Properties predicted by machine learning for possibly hypothetical materials (not first-principles results)

We ran ML-r²SCAN on (Tb,W)O_x-inserted amorphous SiO2/HfO2 (inserted cations: 50% Tb, 50% W) (remark: a learned potential made the glass; this method failed a lab check; the HfO2 is largely crystalline) and found that its threshold shift is -0.229 V.
We ran ML-r2SCAN with HSE06 band edges on CoGa3 on Ga2AsSb(110) (remark: this method failed a lab check) and found that its electron barrier is 0.18 eV.
When Os diffusing interstitially in ScOsH5 [Cmcm] (path: the easiest) is calculated with ML-r2SCAN on a learned potential's paths, the migration barrier is 1.33 eV.
We ran ML-r²SCAN on perovskite calcium stannate (temperature: 300 K) and found that its isotopically pure lattice thermal conductivity is 6.9 W/(m K).
We ran ML-r2SCAN+U on La2MgPtS6 [R-3] and found that its energy of formation is -1.68 eV per atom.
We ran ML-r2SCAN+rVV10 on ScAl2N3 [P-3m1] and found that its bulk modulus is 250 GPa.
When the (0 0 1) niobium pentoxide surface [Pmmn] (from the bulk band edges) is calculated with ML-r2SCAN+rVV10, the ionization potential is 8.66 eV.
When the (11-20) Be13Al2SnTe16 surface [P3m1] (from the bulk band edges) is calculated with ML-r2SCAN+rVV10, the ionization potential is 4.51 eV.
When Te(NO3)2 [Pa-3] is calculated with ML-r2SCAN+U, the mean electron mass is 6.1 electron masses.
We ran ML-HSE06 + SOC on the InAs/In0.6875Ga0.3125As0.3125P0.6875 heterojunction, coherently strained to (001)-oriented InP (remark: this method failed a lab check) and found that its electron barrier from the first layer into the second is 0.40 eV.
When Ag4MgMo2Te8O24 [P1] (temperature: 300 K) is calculated with ML-r2SCAN+U, the isotopically pure lattice thermal conductivity is 0.73 W/(m K).
When ML ZrS2 supported on Ni(100) is calculated with ML-r2SCAN+rVV10 with HSE06 band edges (remark: this method failed a lab check), the electron barrier is 0.54 eV.
We ran ML-r²SCAN on a-Ge0.32As0.26S0.42 (remark: a learned potential made the glass) and found that its static dielectric constant is 12.2.
We ran ML-r2SCAN+U on the (Pt_Ra + Ra_Pt) defect complex in RaPtO3 [P63mc] (charge: 0) and found that its energy to exchange two nearby atoms is 6.11 eV.
We ran ML-r2SCAN+rVV10 with HSE06 band edges on a cubic ZnS(110)/rhombohedral MgTiO3(0001) junction and found that its valence offset (film less substrate) is 1.51 eV.
We ran ML-r²SCAN on the (1 0 0) orthorhombic perovskite ScYO3 surface and found that its ionization potential is 6.17 eV.
We ran ML-r2SCAN+rVV10 on a-In0.58Al0.36Ge0.06O1.53 (remark: a learned potential made the glass) and found that its density is 5.55 g/cm³.
We ran ML-r2SCAN+rVV10 on amorphous As71Zn29 oxide (remark: a learned potential made the glass) and found that its density is 4.44 g/cm³.
When Ge3WN4 [Ibam] is calculated with ML-r²SCAN, the energy of formation is -0.03 eV per atom.
When Se-site N (N_Se) in iron diselenide [Pnnm] (defect formation energy minimized over growth conditions) is calculated with ML-r2SCAN with HSE06 band edges (remark: further charges may be stable), the formation energy with Fermi level in mid gap is 4.28 eV.
We ran ML-r²SCAN on ZrNbMo [I4mm] and found that its shear modulus is 38.4 GPa.
When the (2 0 -1) Ba3LiZnP3O12 surface [P21/m] is calculated with ML-r²SCAN, the ionization potential is 5.34 eV.
We ran ML-r²SCAN on amorphous SiO2/HfO2 with an oxide layer of Sn, at 10.9×10¹⁴ cations/cm² (remark: a learned potential made the glass; this method failed a lab check; the HfO2 is largely crystalline) and found that its threshold shift is -0.016 V.
When the (11-20) ordered Ge0.5Si0.5As surface [P3m1] (from the bulk band edges) is calculated with ML-r²SCAN, the ionization potential is 4.80 eV.
When a-Zr0.73Si0.2Hf0.07O2 is calculated with ML-r2SCAN with HSE06's shift (remark: a learned potential made the glass; this method failed a lab check), the predicted Tauc gap is 5.26 eV.
We ran ML-r²SCAN on ZrIrPdGa [F-43m] and found that its plasma frequency is 4.36 eV.
We ran ML-r2SCAN with HSE06 band edges on N on O's site in InTm3O6 [C2] (in the growth that favours it most) (remark: further charges may be stable) and found that its formation energy with Fermi level in mid gap is 3.06 eV.
We ran ML-r²SCAN on scandium molybdate [R-3m] and found that its energy of formation is -2.65 eV per atom.
We ran ML-r2SCAN+rVV10 on the (01-13) surface of BaLaCu2Sb2 [P-3m1] and found that its surface energy is 0.89 J/m².
We ran ML-r²SCAN on KBAsO4F [Cc] and found that its hole mass is 13.4 m_e.
When La2Ni3IrSi4 [P212121] is calculated with ML-r²SCAN, the energy of formation is -0.85 eV per atom.
When MgBaVB2Ir2 [R3m] is calculated with ML-r²SCAN, the predicted band gap is 0.00 eV.